Estimates, from a fitted model

Each compound, then its ML-estimated energy gap [eV]
orthorhombic NiSiN2 [Pna2_1], 2.6
Ba2CeAsS5, 2.1
tetragonal BiLiOS [P4/nmm], 1.4
potassium cesium iodide (K0.7Cs0.3I), 5.8
indium gallium mercury selenide (In0.68Ga1.32HgSe4), 1.8
CsNdGeS4, 3.3
CsSn0.1Pb0.9I3, 1.6
europium strontium indium arsenide (Eu0.82Sr0.18In2As2), 0.20
Cu2Sn(PSe3)2, 1.5
NaSrS6Bi3, 1.2
cesium potassium tin chloride (Cs0.9K0.1SnCl3), 2.8
lithium molybdenum lead oxide (Li2Mo3.68Pb0.32O13), 3.0
tin molybdenum tungsten oxide (Sn2Mo0.98W0.02O5), 2.3
GaAs0.1Sb0.9, 0.65
Ce4Se2.98S0.02O4, 1.6
hexagonal CdSe0.03S0.97 [P6_3mc], 2.4